Estimated by a model fitted to DFT

* rhombohedral Sb(0001)/tetragonal BiOF(001): ML-predicted r2SCAN+rVV10 (remark: this method failed a lab check: work of separation) separation work 0.28 J/m2
* delafossite-type PtCoO2(01−12)/Ir(001) interface: ML-predicted r2SCAN+rVV10 (remark: this method has passed no lab check, and failed one on pairs that react) ideal work of separation (W_sep) 3.09 J/m2
* orthorhombic SiSe2(010)/hexagonal YCuO2(11-20): ML-predicted r2SCAN+rVV10 separation work 0.44 J/m2
* hexagonal Ti5Si3(10-10)/fcc Rh(100): ML-predicted r2SCAN+rVV10 separation work 5.74 J/m2
* antifluorite Na2O(110)/trigonal Ag2BaS2(0001): ML-predicted r2SCAN+rVV10 separation work 0.95 J/m2
* C15 ZrW2(100)/rock-salt CdO(100): ML-predicted r2SCAN+rVV10 (remark: this method failed a lab check: work of separation) separation work 3.19 J/m2
* orthorhombic Ir2Si(001)/orthorhombic CaTiO3(001): ML-predicted r2SCAN+rVV10 (remark: this method failed a lab check: work of separation) separation work 1.88 J/m2
* fcc Pd(110)/cubic V3Sn(100): ML-predicted r2SCAN+rVV10 separation work 4.54 J/m2
* P-6m2 TaN(10-11) on Im-3m Nb(110): ML-predicted r2SCAN+rVV10 separation work 4.45 J/m2
* hexagonal NbN(10-10)/orthorhombic PdSi(011): ML-predicted r2SCAN+rVV10 separation work 1.57 J/m2
* cubic PtSn2(111)/orthorhombic Cu3Sn(100): ML-predicted r2SCAN+rVV10 separation work 1.4 J/m2
* Cu3Au-type PaIr3(100)/trigonal La2O3(0001): ML-predicted r2SCAN+rVV10 (remark: this method failed a lab check: work of separation) separation work 1.76 J/m2
* cubic YZn(111)/rhombohedral AlF3(10-11): ML-predicted r2SCAN+rVV10 (remark: this method failed a lab check: work of separation) separation work 1.5 J/m2
* cubic Ge(100)/cubic CsPbCl3(100): ML-predicted r2SCAN+rVV10 separation work 0.4 J/m2
* cubic Li2S(110)/tetragonal ZnSnP2(110): ML-predicted r2SCAN+rVV10 separation work 1.2 J/m2
* hexagonal Hf5Ge3(10-10)/orthorhombic SrNbO3(010): ML-predicted r2SCAN+rVV10 separation work 2.98 J/m2
* P63/mcm Hf5Ge3(10-10) on I-42d ZnGeP2(110): ML-predicted r2SCAN+rVV10 (remark: this method failed a lab check: work of separation) separation work 2.97 J/m2
* cubic CoAl(111)/trigonal Zr5Te6(10-10): ML-predicted r2SCAN+rVV10 separation work 3.34 J/m2
* orthorhombic NbB(111)/tetragonal ZnF2(101): ML-predicted r2SCAN+rVV10 (remark: this method failed a lab check: work of separation) separation work 1.76 J/m2
* hexagonal Pd2Ge(10-10)/B2 TiRe(100): ML-predicted r2SCAN+rVV10 separation work 4.29 J/m2
* Si-terminated W5Si3-type Mo5Si3(110)/W(110) interface: ML-predicted r2SCAN+rVV10 (remark: this method has passed no lab check, and failed one on pairs that react) ideal work of separation (W_sep) 4.3 J/m2
* Fm-3m TaC(100) on P-43m Cu3TaSe4(110): ML-predicted r2SCAN+rVV10 (remark: this method failed a lab check: work of separation) separation work 0.98 J/m2
* wurtzite-type ZnO(10−10)/Pb(111) interface: ML-predicted r2SCAN+rVV10 (remark: this method failed a lab check: a work of adhesion's change between two substrates) ideal work of separation (W_sep) 0.77 J/m2
* HfO2(001) (baddeleyite type)/Ce(001) interface: ML-predicted r2SCAN+rVV10 (remark: this method failed a lab check: a work of adhesion's change between two substrates) ideal work of separation (W_sep) 2.09 J/m2
* orthorhombic PdSi(101)/orthorhombic Ag2SO4(111): ML-predicted r2SCAN+rVV10 (remark: this method failed a lab check: work of separation) separation work 1.25 J/m2
* bcc Li(110)/orthorhombic IrGe(011): ML-predicted r2SCAN+rVV10 separation work 2.58 J/m2
* cubic TmAu(110)/trigonal SiO2(01-11): ML-predicted r2SCAN+rVV10 (remark: this method failed a lab check: work of separation) separation work 2.32 J/m2
* P21 Te2O5(001) on P63mc GaN(10-10): ML-predicted r2SCAN+rVV10 separation work 1.32 J/m2
* cubic LuPd(111)/cubic RuAl(110): ML-predicted r2SCAN+rVV10 separation work 3.42 J/m2
* TaN-terminated TaN(10−11) (tungsten carbide type)/Pt(001) interface: ML-predicted r2SCAN+rVV10 (remark: this method has passed no lab check, and failed one on pairs that react) ideal work of separation (W_sep) 4.06 J/m2
* CsCl-type TbZn(100)/monoclinic LuNbO4(110): ML-predicted r2SCAN+rVV10 (remark: this method failed a lab check: work of separation) separation work 1.78 J/m2
* CsCl-type SmRh(110)/fcc Pt(111): ML-predicted r2SCAN+rVV10 separation work 3.93 J/m2